Neural-network predictions for possibly hypothetical materials (not simulated directly)

Calculations on RbNiPaS₃ (Cmcm) with ML-r2SCAN+rVV10 yield a magnetic polarization J of 0.007 T.

With ML-r2SCAN meta-GGA, we obtain for Ta₆Nb₅W (Immm) a ρ·λ of 5.58 ×10⁻¹⁶ Ω m².

Calculations on orthorhombic Sb₂S₃ (100) grown on tetragonal GeO₂ (100) with ML-r2SCAN+rVV10 yield a closest atomic contact across the interface of 2.82 Å.

With ML-r2SCAN meta-GGA, we obtain for a neutral scandium vacancy in Sr₃ScGaS₃O₃ (Pm) (scandium chemical potential at its upper limit) a formation energy of the unrelaxed defect of 12.2 eV.